TaIr metallic glass (atomic ratio Ta:Ir = 57:43)
functional: ML-r2SCAN
remark: a learned potential made the glass
formation energy: -0.38 eV atom⁻¹

amorphous Ge20As7Se53Te20
functional: ML-r²SCAN+rVV10
remark: a learned potential made the glass
formation energy: -0.09 eV atom⁻¹

amorphous Si54Sr28Cu18 oxynitride with 39% N
functional: ML-r²SCAN+rVV10
remark: a learned potential made the glass
formation energy: -2.17 eV atom⁻¹

a-Y–Si–Hf–O (29.4 at.% Y, 5 at.% Si, 3.8 at.% Hf and 61.8 at.% O)
functional: ML-r²SCAN+rVV10
remark: a learned potential made the glass
formation energy: -3.74 eV atom⁻¹

a-Al–Hf–Si–O–N (19.6 at.% Al, 11.9 at.% Hf, 6.9 at.% Si, 50.5 at.% O and 11.1 at.% N)
functional: ML-r²SCAN+rVV10
remark: a learned potential made the glass
formation energy: -2.94 eV atom⁻¹

amorphous As19Ge24Sb21Te36
functional: ML-r²SCAN+rVV10
remark: a learned potential made the glass
formation energy: 0.08 eV atom⁻¹

amorphous Si24Ga19As6Te51
functional: ML-r²SCAN+rVV10
remark: a learned potential made the glass
formation energy: -0.08 eV atom⁻¹

a-Zn–Si–Hf–In–O (30.5 at.% Zn, 5.3 at.% Si, 4.4 at.% Hf, 4 at.% In and 55.8 at.% O)
functional: ML-r²SCAN+rVV10
remark: a learned potential made the glass
formation energy: -2.09 eV atom⁻¹